Surrogate-model predictions

Calculations on Te on the O site adjacent to F on the O site in ferroelectric orthorhombic HfO₂ with ML-estimated HSE06 (remark: shallow levels aren't counted) yield a trap level Et − Ev (3-/-) of 5.64 eV.
With ML-estimated HSE06, we obtain for Hf on Mo's site next to P on S's site in 2H-MoS2 [P63/mmc] (remark: shallow levels aren't counted) a trap level Et − Ev (-/0) of 0.24 eV.
With ML-HSE06, we obtain for C on O's site next to interstitial O in bixbyite In2O3 [Ia-3] (remark: shallow levels aren't counted) a trap level Et − Ev (2+/4+) of 1.83 eV.
Calculations on the Co interstitial adjacent to In on the Al site in corundum (Al₂O₃) with estimated HSE06 (remark: shallow levels aren't counted) yield a trap level Et − Ev (2-/-) of 7.87 eV.
Calculations on the F interstitial adjacent to B on the C site in 3C-CSi [F4̄3m] with ML-HSE06 (remark: shallow levels aren't counted) yield a trap level Et − Ev (0/+) of 0.83 eV.
With estimated HSE06, we obtain for Sn on Si's site next to interstitial Fe in α-quartz SiO2 [P3221] (remark: shallow levels aren't counted) a trap level Et − Ev (2-/-) of 7.42 eV.
Calculations on the C interstitial adjacent to La on the Y site in cubic O₃Y₂ [Ia3̄] with ML-estimated HSE06 (remark: shallow levels aren't counted) yield a trap level Et − Ev (+/2+) of 2.59 eV.
With ML-HSE06, we obtain for As on Si's site next to interstitial Co in diamond cubic Si [Fd-3m] (remark: shallow levels aren't counted) a trap level Et − Ev (+/2+) of 0.66 eV.